Machine-learning estimates, not calculations

1. monoclinic HfO₂, As–As complex (AsHf–AsHf): ML-DFT-HSE06 (remark: shallow levels aren't counted) E(+2/0) - E_VBM 3.03 eV